Predictions of a model fitted to DFT for materials that may not exist.

With ML-HSE06, we obtain for a (001)-oriented surface of NH$_4$LiSO$_4$·2H$_2$O (P2$_1$2$_1$2$_1$) (from the bulk band edges) an ionization potential of 7.96 eV.
With ML-r²SCAN, we obtain for the (111) surface of Ra2Nb6O15(TeO3)2 (C2/m) (from the bulk band edges) an ionization potential of 7.27 eV.
With ML-HSE06, we obtain for a (10$\bar{1}$10)-oriented surface of TlTbTe$_2$ (R$\bar{3}$m) (from the bulk band edges) (remark: 4f levels left out) an ionization potential of 4.24 eV.
Calculations on a (010)-oriented surface of Cs$_2$KBP$_2$ (C2/m) (from the bulk band edges) with ML-HSE06 yield an ionization potential of 2.84 eV.
Calculations on the (010) surface of BaBeCl4 (Pbcn) (from the bulk band edges) with ML-HSE06 yield an ionization potential of 8.44 eV.
With ML-r²SCAN, we obtain for a (100)-oriented surface of YO(OH) (P2$_1$/m) (from the bulk band edges) an ionization potential of 5.27 eV.
Calculations on a (102)-oriented surface of Rb$_4$NpCu$_2$Br$_7$Cl$_6$ (P2$_1$) (from the bulk band edges) with ML-HSE06 yield an ionization potential of 7.15 eV.
With ML-HSE06, we obtain for a (100)-oriented surface of Ca$_2$Gd$_2$O$_5$ (Pbam) (from the bulk band edges) an ionization potential of 5.32 eV.